ML estimates for known or invented materials:

ML-r2SCAN predicts that SiLaON glass (27.4 at.% Si, 8.7 at.% La, 56.3 at.% O and 7.7 at.% N) (remark: a learned potential made the glass) has an estimated E_g including tail states of 3.7 eV.

ML-r2SCAN predicts that titanium magnesium silicon oxide glass (Ti0.78Mg0.18Si0.04O1.82) (remark: a learned potential made the glass) has an estimated E_g including tail states of 2.8 eV.

ML-HSE06 gives MgGaON glass (33.6 at.% Mg, 15.8 at.% Ga, 36.9 at.% O and 13.6 at.% N) (remark: a learned potential made the glass) an estimated E_g including tail states of 3.2 eV.

ML-HSE06 predicts that silicon aluminum oxide glass (Si0.76Al0.24O1.88) (remark: a learned potential made the glass) has an estimated E_g including tail states of 6.0 eV.

ML-HSE06 gives Se-S-Si-Ga glass (32 at.% S, 23 at.% Si and 3 at.% Ga, balance Se) (remark: a learned potential made the glass) an estimated E_g excluding tail states of 3.0 eV.

ML-r2SCAN+D3 gives S-Si glass (26 at.% Si, balance S) (remark: a learned potential made the glass) an estimated E_g excluding tail states of 2.8 eV.

ML-r2SCAN gives magnesium aluminum tantalum oxide glass (Al/(Mg+Al+Ta) = 0.41, Ta/(Mg+Al+Ta) = 0.09) (remark: a learned potential made the glass) an estimated E_g including tail states of 3.9 eV.

ML-r2SCAN gives SiTiTaON glass (19.6 at.% Si, 13.3 at.% Ti, 2.1 at.% Ta, 53.4 at.% O and 11.7 at.% N) (remark: a learned potential made the glass) an estimated E_g including tail states of 2.2 eV.

ML-r2SCAN gives amorphous La44Si43Sc13 oxide (remark: a learned potential made the glass) an estimated E_g including tail states of 4.5 eV.

ML-r2SCAN gives silicon yttrium lanthanum magnesium oxide glass (Si0.82Y0.08La0.07Mg0.03O1.895) (remark: a learned potential made the glass) an estimated E_g including tail states of 4.6 eV.

ML-r2SCAN predicts that amorphous Si86La14 oxide (remark: a learned potential made the glass) has an estimated E_g including tail states of 4.6 eV.

ML-r2SCAN+D3 gives Si-Se glass (42 at.% Se, balance Si) (remark: a learned potential made the glass) an estimated E_g excluding tail states of 1.8 eV.

ML-r2SCAN+D3 gives Te-As-Se-Si glass (18 at.% As, 18 at.% Se and 4 at.% Si, balance Te) (remark: a learned potential made the glass) an estimated E_g excluding tail states of 1.1 eV.

ML-r2SCAN gives amorphous As78Sr19Al3 oxynitride with 19% N (remark: a learned potential made the glass) an estimated E_g including tail states of 2.7 eV.

ML-HSE06 gives aluminum silicon tantalum oxide glass (Si/(Al+Si+Ta) = 0.32, Ta/(Al+Si+Ta) = 0.06) (remark: a learned potential made the glass) an estimated E_g including tail states of 5.4 eV.

ML-r2SCAN+D3 gives amorphous As42Ge14S14Te30 (remark: a learned potential made the glass) an estimated E_g excluding tail states of 1.2 eV.

ML-r2SCAN+D3 gives Ga-Te-Sb-Ta glass (37 at.% Te, 14 at.% Sb and 4 at.% Ta, balance Ga) (remark: a learned potential made the glass) an estimated E_g excluding tail states of 1.3 eV.

ML-HSE06 gives aluminum silicon yttrium oxide glass (Si/(Al+Si+Y) = 0.44, Y/(Al+Si+Y) = 0.08) (remark: a learned potential made the glass) an estimated E_g including tail states of 5.7 eV.

ML-r2SCAN+D3 predicts that Se-Ge-Sb glass (28 at.% Ge and 7 at.% Sb, balance Se) (remark: a learned potential made the glass) has an estimated E_g excluding tail states of 1.7 eV.

ML-r2SCAN+D3 gives Te-Si-Ge-Sb glass (16 at.% Si, 9 at.% Ge and 6 at.% Sb, balance Te) (remark: a learned potential made the glass) an estimated E_g excluding tail states of 1.1 eV.

ML-r2SCAN+D3 gives Se-As-Te glass (37 at.% As and 14 at.% Te, balance Se) (remark: a learned potential made the glass) an estimated E_g excluding tail states of 1.5 eV.

ML-r2SCAN predicts that aluminum lanthanum yttrium silicon oxide glass (La/(Al+La+Y+Si) = 0.21, Y/(Al+La+Y+Si) = 0.12, Si/(Al+La+Y+Si) = 0.07) (remark: a learned potential made the glass) has an estimated E_g including tail states of 4.2 eV.

ML-r2SCAN predicts that silicon magnesium aluminum oxide glass (Mg/(Si+Mg+Al) = 0.29, Al/(Si+Mg+Al) = 0.26) (remark: a learned potential made the glass) has an estimated E_g including tail states of 4.3 eV.

ML-HSE06 predicts that SiTaTiON glass (15.8 at.% Si, 13.8 at.% Ta, 2.6 at.% Ti, 61.1 at.% O and 6.8 at.% N) (remark: a learned potential made the glass) has an estimated E_g including tail states of 3.9 eV.

ML-r2SCAN predicts that aluminum yttrium lanthanum silicon oxide glass (Y/(Al+Y+La+Si) = 0.3, La/(Al+Y+La+Si) = 0.17, Si/(Al+Y+La+Si) = 0.05) (remark: a learned potential made the glass) has an estimated E_g including tail states of 4.2 eV.

ML-HSE06 gives Sb-S-Ge-Si glass (39 at.% S, 15 at.% Ge and 5 at.% Si, balance Sb) (remark: a learned potential made the glass) an estimated E_g excluding tail states of 1.7 eV.

ML-r2SCAN predicts that amorphous Mg58Si29Ta13 oxynitride with 21% N (remark: a learned potential made the glass) has an estimated E_g including tail states of 3.3 eV.

ML-HSE06 predicts that Te-Sb-Si-Ge glass (19 at.% Sb, 13 at.% Si and 8 at.% Ge, balance Te) (remark: a learned potential made the glass) has an estimated E_g excluding tail states of 1.4 eV.

ML-HSE06 gives amorphous Si92Sc8 oxynitride with 8% N (remark: a learned potential made the glass) an estimated E_g including tail states of 5.1 eV.

ML-HSE06 predicts that Se-S glass (18 at.% S, balance Se) (remark: a learned potential made the glass) has an estimated E_g excluding tail states of 2.4 eV.

ML-HSE06 predicts that S-Ge-As-Si glass (23 at.% Ge, 17 at.% As and 10 at.% Si, balance S) (remark: a learned potential made the glass) has an estimated E_g excluding tail states of 2.4 eV.

ML-HSE06 predicts that Se-As-Ga glass (30 at.% As and 6 at.% Ga, balance Se) (remark: a learned potential made the glass) has an estimated E_g excluding tail states of 2.1 eV.